Task: estimate the ML-r2SCAN, quasi-harmonic to first order result for LiBaGdO3 [Cmcm].
Answer: direction-averaged linear expansion coefficient αL(300 K) computed with the r2SCAN functional 14 ×10⁻⁶ K⁻¹

Task: estimate the ML-DFT (r2SCAN) result for MgAl2GeP4 [#121].
Answer: αV/3 at 300 K 4 ×10⁻⁶ K⁻¹

Q: What does ML-r2SCAN, quasi-harmonic to first order give for calcium nickel rhodium boride (Ca2NiRh4B4) [#69]?
A: The direction-averaged linear expansion coefficient αL(300 K) computed with the r2SCAN functional is 8 ×10⁻⁶ K⁻¹.

Task: estimate the ML-r2SCAN, quasi-harmonic to first order result for C8H5NO5 [#14].
Answer: direction-averaged linear expansion coefficient αL(300 K) computed with the r2SCAN functional 21 ×10⁻⁶ K⁻¹